Learned estimates of DFT results (not calculations):

## Zr$_{8}$Ge$_{7}$WO$_{32}$ (I$\bar{4}$, no. 82)
ML-HSE06 hybrid DFT results
estimated band gap: 2.6 eV

## KNa2AuO2 (Pnnm)
ML-HSE06 hybrid DFT results
estimated band gap: 3.5 eV

## BeTi$_{2}$O$_{5}$ (I4/m, no. 87)
ML-HSE06 hybrid DFT results
estimated band gap: 4.1 eV

## Mg2InGa2AlTe8 (C2/m)
ML-HSE06+D3 results
estimated band gap: 0.9 eV

## CaYAuTe3 (P21/m)
ML-HSE06 hybrid DFT results
estimated band gap: 0.6 eV

## Y$_{4}$PS$_{3}$ (I4/mmm, no. 139)
ML-HSE06 hybrid DFT results
estimated band gap: 0.0 eV

## C$_{34}$H$_{22}$N$_{6}$O$_{14}$V$_{4}$ (P$\bar{1}$, no. 2)
ML-HSE06 hybrid DFT results
estimated band gap: 2.9 eV

## Sn$_{2}$Ge$_{2}$SeS$_{3}$ (Pmn2$_{1}$, no. 31)
ML-HSE06 hybrid DFT results
estimated band gap: 1.1 eV

## Zn$_{2}$SeS (I$\bar{4}$2d, no. 122)
ML-GW (G0W0@r2SCAN) results
estimated band gap: 3.2 eV

## CdC$_{4}$N$_{2}$H$_{10}$Cl$_{4}$F$_{6}$ (C2/c, no. 15)
ML-HSE06 hybrid DFT results
estimated band gap: 5.4 eV

## NiFe$_{2}$V$_{4}$B$_{7}$N$_{7}$H$_{6}$Cl$_{8}$ (P1, no. 1)
ML-HSE06 hybrid DFT results
estimated band gap: 1.9 eV

## Y8AuTe4Se3 (R-3m)
ML-HSE06 hybrid DFT results
estimated band gap: 0.0 eV

## HfTiN2Br2 (Pmm2)
ML-HSE06 hybrid DFT results
estimated band gap: 1.9 eV

## SnMoN$_{2}$ (P2/c, no. 13)
ML-HSE06 hybrid DFT results
estimated band gap: 0.0 eV

## Bi$_{2}$Te$_{2}$S (Pnma, no. 62)
ML-HSE06 hybrid DFT results
estimated band gap: 0.9 eV

## Zn$_{3}$TiO$_{4}$ (C2/m, no. 12)
ML-HSE06 hybrid DFT results
estimated band gap: 0.1 eV

## Ca$_{4}$LaTi$_{6}$AsO$_{20}$ (P3$_{1}$, no. 144)
ML-DD-RSH-CAM with spin-orbit coupling results
estimated band gap: 5.4 eV

## laurionite (Pb(OH)Cl)
ML-HSE06 hybrid DFT results
estimated band gap: 4.4 eV

## K$_{2}$LiInSb$_{2}$ (Ibam, no. 72)
ML-HSE06 hybrid DFT results
estimated band gap: 1.1 eV

## Cd$_{2}$AsPSe$_{4}$Br$_{2}$ (C2/m, no. 12)
ML-HSE06 hybrid DFT results
estimated band gap: 2.0 eV

## TaNb$_{3}$Mo$_{3}$WN$_{12}$ (I4/mmm, no. 139)
ML-HSE06 hybrid DFT results
estimated band gap: 0.0 eV

## Li$_{6}$NbSb$_{17}$O$_{48}$ (P1, no. 1)
ML-HSE06 hybrid DFT results
estimated band gap: 3.1 eV

## Be4Al2GeTe10 (C2/c)
ML-HSE06 hybrid DFT results
estimated band gap: 1.0 eV

## MgAl$_{2}$Se$_{4}$ (I4/m, no. 87)
ML-HSE06+D3 results
estimated band gap: 3.4 eV

## Cr(BF$_{4}$)$_{2}$ (C2/c, no. 15)
ML-HSE06 hybrid DFT results
estimated band gap: 4.5 eV

## ZnHgSe$_{2}$ (P$\bar{4}$m2, no. 115)
ML-HSE06 hybrid DFT results
estimated band gap: 0.9 eV

## Pb$_{4}$SnTeSe$_{4}$ (R3m, no. 160)
ML-HSE06 hybrid DFT results
estimated band gap: 0.6 eV

## MgSi$_{3}$O$_{7}$ (R$\bar{3}$, no. 148)
ML-HSE06 hybrid DFT results
estimated band gap: 7.2 eV

## NiWO$_{4}$ (Cmcm, no. 63)
ML-GW (G0W0@r2SCAN) results
estimated band gap: 4.6 eV

## K$_{5}$Ba$_{7}$RhSe$_{2}$I$_{9}$ (Pmmm, no. 47)
ML-HSE06 hybrid DFT results
estimated band gap: 0.4 eV

## HfZrV$_{2}$As$_{6}$ (Pm, no. 6)
ML-HSE06 hybrid DFT results
estimated band gap: 0.0 eV

## Li2ZnNb4O8 (R-3m)
ML-HSE06 hybrid DFT results
estimated band gap: 2.1 eV